Output of a DFT surrogate for real and hypothetical materials (not simulated directly):

We ran ML-r2SCAN+rVV10 on aluminum silicon oxynitride glass (Si/(Al+Si) = 0.41, N/(N+O) = 0.05) (remark: a learned potential made the glass) and found that its dens. is 2.78 g cm⁻³.

We ran ML-r2SCAN meta-GGA on the (101) surface of Ta4MnSi in P4/mcc and found that its WF is 4.06 eV.

When Ga17Co15 in P21 is calculated with ML-r2SCAN meta-GGA, the plasma energy ħω_p is 1.74 eV.

When Pd2O in P-62m is calculated with ML-r2SCAN meta-GGA, the room-temperature resistivity is 41.5 μΩ·cm.

We ran ML-r2SCAN meta-GGA on a neutral Tm vacancy in Ac3TmSi5 in P-62m (Tm-rich) and found that its formation enthalpy is 2.64 eV.

We ran ML-r2SCAN meta-GGA on crystalline TiZrC2 on amorphous HfO2 with 2 O/nm² between them (remark: a learned potential made the glass) and found that its unrelaxed W_ad is 3.87 J m⁻².

When ZrZnIn2Se6 in R32 is calculated with ML-r2SCAN and r2SCAN+rVV10, the static relative permittivity is 16.7.

When a (101)-oriented BaFe2(P2O7)Cl2 surface in P-1 (from the bulk band edges) is calculated with ML-r2SCAN+U, the ionization energy is 6.02 eV.

When amorphous Si18Ge18Se48Te16 is calculated with ML-r2SCAN meta-GGA (remark: a learned potential made the glass), the low-frequency dielectric constant is 9.5.

When a lead monovacancy (VPb) in PbCuScTe2Se in Cmcm is calculated with ML-HSE06 hybrid DFT (remark: further charges may be stable), the (0/−) defect level above the top of the valence band is 0.00 eV.

When U4Co4AgAl in P4/m is calculated with ML-r2SCAN meta-GGA, the K_0 is 116 GPa.

We ran ML-r2SCAN meta-GGA on amorphous Si72Ta28 oxynitride with 26% N (remark: a learned potential made the glass) and found that its estimated gap with tail states is 2.50 eV.